Machine-learning estimates, not calculations

| compound | method | remark | result |
|---|---|---|---|
| Co2B(110) (I4/mcm)/Na2Se(111) (Fm-3m) interface | ML-predicted r²SCAN+rVV10 | this method failed a lab check: work of separation | separation work 0.89 J/m2 |
| CuInTe2(110) (I-42d)/BN(110) (F-43m) interface | ML-predicted r²SCAN+rVV10 | - | separation work 0.31 J/m2 |
| Na(110) in contact with Y-ended YB2(0001) | ML-predicted r²SCAN+rVV10 | this method has passed no lab check, and failed one on pairs that react | ideal work of separation (W_sep) 0.93 J/m2 |
| Fe3Al(100) (Fm-3m)/Pt2Si(101) (I4/mmm) interface | ML-predicted r²SCAN+rVV10 | - | separation work 3.48 J/m2 |
| P-421c Pd4S(100) on P63/m Ti3Se4(10-10) | ML-predicted r²SCAN+rVV10 | - | separation work 2.33 J/m2 |
| P6/mmm MgB2(10-11) on P6222 CrSi2(10-10) | ML-predicted r²SCAN+rVV10 | this method failed a lab check: work of separation | separation work 3.25 J/m2 |
| Ce(111) in contact with LaPO4(010) | ML-predicted r²SCAN+rVV10 | this method failed a lab check: a work of adhesion's change between two substrates | ideal work of separation (W_sep) 0.99 J/m2 |
| Zr(10-10) (P63/mmc)/HfN(100) (Fm-3m) interface | ML-predicted r²SCAN+rVV10 | - | separation work 3.03 J/m2 |